# Neural-network predictions for real and hypothetical materials (not simulated directly)

| compound | symmetry | theory | electronic permittivity by r2SCAN |
|---|---|---|---|
| ordered Cu2Mg0.5Zn0.5GeO4 | #10 | ML-r2SCAN | 5.30 |
| sodium dysprosium tungstate | #82 | ML-r2SCAN | 3.81 |